Estimates, from a fitted model

Columns: ML-estimated compression modulus [GPa]; ML-estimated melting point [K]; ML-estimated thermal conductivity [W/(cm K)]
AlSbMo2P2: 139, 1700, 0.073
BSe (boron monoselenide): 41.0, 1300, 0.80
CsF3Zn: 43.3, 990, 0.0201
Y4FeGa11.5Al0.5 (space group Im-3m, #229): 86, 1300, 0.180
CoS6As2: 29.2, 740, 0.0393
AgO3: 31.6, 560, 0.054
Rb2PrHfAs3O12: 54, 1500, 0.0156
Fe3P0.42S0.58: 149, 1300, 0.0325
HgS2: 46.2, 820, 0.0150
AlAs15: 41.0, 840, 0.0252
CsRb3CaI3Br3: 12.4, 880, 0.00429
Rb3GaSb2Br12: 12.0, 650, 0.00313
Mg3PbRh: 69, 1100, 0.133
Sn4Sb2O: 46.0, 710, 0.0208
RbPrC2O6: 54, 1200, 0.0131
Gd2ReFeO6: 162, 1900, 0.0261